Approximate values from a learned model for materials that may not exist (not first-principles results)

With ML-r²SCAN+rVV10 with HSE06 band edges, we obtain for the cubic HfO2(110)/tetragonal Bi2OS2(001) heterojunction an Ev(film) - Ev(substrate) of -1.50 eV. With ML-r²SCAN+rVV10, we obtain for trigonal Te(10-10)/orthorhombic As2O5(101) (remark: this method failed a lab check) a separation work of 0.56 J m⁻². Calculations on La2Pd6Ru (R-3m) with ML-DFT-r2SCAN yield a ħω_p of 2.75 eV. With ML-HSE06 with spin–orbit coupling, we obtain for Hg0.3125Zn0.5625Cd0.125S/AlAs0.875Sb0.125 on AlAs0.8125P0.1875(001) (remark: this method failed a lab check) an Ec(second layer) - Ec(first layer) of 0.68 eV. With ML-DFT-r2SCAN, we obtain for Hf3In2Ga intermetallic (P4/mmm) an estimated E_gap of 0.00 eV. Calculations on LiGdNiSn intermetallic (F-43m) with ML-DFT-r2SCAN (remark: without LO-TO splitting) yield a top zone-centre optical mode of 295 cm-1. Calculations on Ta2Au3Ir intermetallic (P63/mmc) with ML-DFT-r2SCAN yield a ħω_p of 3.38 eV. With ML-r²SCAN+rVV10, we obtain for the (010) surface plane of indium gallium oxide InGaO3 (Cmc21) an ionisation energy of 7.34 eV.